Approximate values from a learned model for materials that may not exist:

[ML-r2SCAN with hybrid band edges] amorphous Zr0.7Ta0.3O2.15 on InGaAs2 (remark: a learned potential made the glass; this method failed a lab check): electron injection barrier = 2.25 eV
[ML-r2SCAN with hybrid band edges] film of amorphous Ta₀.₈La₀.₂O₁.₉₇N₀.₂₂ on ML WSe₂ (remark: a learned potential made the glass; this method failed a lab check): electron injection barrier = 0.65 eV
[ML-r2SCAN with hybrid band edges] film of amorphous Hf₀.₈Tm₀.₂O₁.₉ on GaN (remark: a learned potential made the glass; this method failed a lab check; 4f levels left out): electron injection barrier = 1.84 eV
[ML-r2SCAN with hybrid band edges] amorphous Ga0.9Si0.1O1.13N0.28 on GaAs (remark: a learned potential made the glass; this method failed a lab check): electron injection barrier = 0.05 eV
[ML-r2SCAN with hybrid band edges] amorphous Mg0.8Ga0.2O2.3 on GaN (remark: a learned potential made the glass; this method failed a lab check): electron injection barrier = 1.86 eV
[ML-r2SCAN with hybrid band edges] amorphous Zr0.7Dy0.3O1.13N0.48 on GaN (remark: a learned potential made the glass; this method failed a lab check; 4f levels left out): electron injection barrier = 0.81 eV
[ML-r2SCAN with hybrid band edges] amorphous La0.8Ga0.2O1.5 on GaN (remark: a learned potential made the glass; this method failed a lab check): electron injection barrier = 1.65 eV
[ML-r2SCAN with hybrid band edges] film of amorphous Ga₂O₃ on 3C-SiC (remark: a learned potential made the glass; this method failed a lab check): electron injection barrier = -0.21 eV